Values estimated by a neural network for possibly hypothetical materials (not first-principles results).

ML-r²SCAN+rVV10 shifted to the HSE06 gap run on triclinic C13H12NbN8 in P-1 finished: onset of direct absorption at 10 per μm = 2.6 eV
ML-r²SCAN shifted to the HSE06 gap run on tetragonal Na2HgGeTe4 in I-4 finished: onset of direct absorption at 10 per μm = 2.1 eV
ML-r²SCAN+rVV10 shifted to the HSE06 gap run on monoclinic P2Na2SmSe6 in Cc finished: onset of direct absorption at 10 per μm = 3.2 eV
ML-r²SCAN+rVV10 shifted to the HSE06 gap run on CsAg3Se2 in C2/m finished: onset of direct absorption at 10 per μm = 2.4 eV
ML-r²SCAN shifted to the HSE06 gap run on monoclinic AlIn2Ga4FeO12 in P2_1/m finished: onset of direct absorption at 10 per μm = 4.5 eV
ML-r²SCAN shifted to the HSE06 gap run on triclinic Ba6Ca4Sc2O13 in P-1 finished: onset of direct absorption at 10 per μm = 5.2 eV
ML-r²SCAN+rVV10 shifted to the HSE06 gap run on Fe3CS5Br3F3 in P4/mmm finished: onset of direct absorption at 10 per μm = 2.8 eV
ML-r²SCAN+rVV10 shifted to the HSE06 gap run on monoclinic Cs2SrMgCd2HgSe6 in C2/m finished: onset of direct absorption at 10 per μm = 3.3 eV
ML-r²SCAN shifted to the HSE06 gap run on rhombohedral Cs2AgLaF6 in R-3m finished: onset of direct absorption at 10 per μm = 7.7 eV
ML-r²SCAN shifted to the HSE06 gap run on tetragonal Cu2ZnTiS4 in I-4 finished: onset of direct absorption at 10 per μm = 2.4 eV
ML-r²SCAN+U shifted to the HSE06 gap run on Zn3Cr2Sn(PO4)6 in P1 finished: onset of direct absorption at 10 per μm = 4.9 eV
ML-r²SCAN+rVV10 shifted to the HSE06 gap run on trigonal CsTlCaBr6 in P312 finished: onset of direct absorption at 10 per μm = 3.1 eV
ML-r²SCAN+rVV10 shifted to the HSE06 gap run on Ca2IBr3 in C2/m finished: onset of direct absorption at 10 per μm = 5.8 eV
ML-r²SCAN+rVV10 shifted to the HSE06 gap run on rhombohedral Rb3Sr2MgPaTeO6 in R-3m finished: onset of direct absorption at 10 per μm = 3.9 eV
ML-r²SCAN+rVV10 shifted to the HSE06 gap run on monoclinic Sr2(GeN2)I2 in C2/m finished: onset of direct absorption at 10 per μm = 4.7 eV
ML-r²SCAN+rVV10 shifted to the HSE06 gap run on monoclinic C5H5N3OS in P2_1/c finished: onset of direct absorption at 10 per μm = 4.2 eV
ML-r²SCAN+U shifted to the HSE06 gap run on NiTa2Te2O10 in P-1 finished: onset of direct absorption at 10 per μm = 4.9 eV
ML-r²SCAN shifted to the HSE06 gap run on monoclinic FeAlCrO4 in C2/c finished: onset of direct absorption at 10 per μm = 3.9 eV
ML-r²SCAN+rVV10 shifted to the HSE06 gap run on SrY2S4 in Fd-3m finished: onset of direct absorption at 10 per μm = 4.1 eV
ML-r²SCAN shifted to the HSE06 gap run on triclinic CuV2F12 in P-1 finished: onset of direct absorption at 10 per μm = 4.4 eV
ML-r²SCAN+U shifted to the HSE06 gap run on cubic Na2MnCl6 in Fm-3m finished: onset of direct absorption at 10 per μm = 2.7 eV
ML-r²SCAN+rVV10 shifted to the HSE06 gap run on rhombohedral KInBr3 in R3 finished: onset of direct absorption at 10 per μm = 3.1 eV
ML-r²SCAN shifted to the HSE06 gap run on triclinic Nb4Mg(S2O7)4 in P1 finished: onset of direct absorption at 10 per μm = 2.7 eV
ML-r²SCAN+rVV10 shifted to the HSE06 gap run on monoclinic Sr9Cu6H14O5 in P2_1 finished: onset of direct absorption at 10 per μm = 3.6 eV
ML-r²SCAN shifted to the HSE06 gap run on monoclinic Ca7SiC14 in C2/c finished: onset of direct absorption at 10 per μm = 2.3 eV
ML-r²SCAN shifted to the HSE06 gap + spin-orbit coupling run on monoclinic LuScTe3 in P2_1/m finished: onset of direct absorption at 10 per μm = 2.0 eV
ML-r²SCAN shifted to the HSE06 gap run on Pb5Hf4ZrO15 in R-3 finished: onset of direct absorption at 10 per μm = 4.5 eV
ML-r²SCAN+U shifted to the HSE06 gap run on trigonal BaTa2MnLi2O8 in P-3 finished: onset of direct absorption at 10 per μm = 5.4 eV
ML-r²SCAN+rVV10 shifted to the HSE06 gap run on tetragonal AlGa2Ag6Bi3Te12 in I-4 finished: onset of direct absorption at 10 per μm = 1.7 eV
ML-r²SCAN+U shifted to the HSE06 gap run on triclinic CaLaWSnO6 in P1 finished: onset of direct absorption at 10 per μm = 2.4 eV
ML-r²SCAN+U+rVV10 shifted to the HSE06 gap run on orthorhombic C3H7TiNO7 in P2_12_12_1 finished: onset of direct absorption at 10 per μm = 5.1 eV
ML-r²SCAN+rVV10 shifted to the HSE06 gap run on monoclinic Cs2SrTiSe4 in P2/m finished: onset of direct absorption at 10 per μm = 2.6 eV